According to ML-r2SCAN with HSE06 band edges, Ni3Ge on InAs(110) (remark: this method failed a lab check) has a Schottky barrier to the conduction band of -0.45 eV.

According to ML-r2SCAN with hybrid band edges, the 1L-WSe2–a-Al0.8Si0.2O0.97N0.42 interface (remark: a learned potential made the glass; this method failed a lab check) has an electron tunneling barrier of 1.27 eV.

According to ML-r2SCAN+rVV10, C4H14Br2N2O [C2/c, No. 15] has a hole effective mass of 7.2 mₑ.

At the ML-RPBE level, the (001) surface of Y2Zr3Nb3N2 [P-1] shows a RPBE-calculated hydrogen adsorption energy ΔE_H* of -0.74 eV.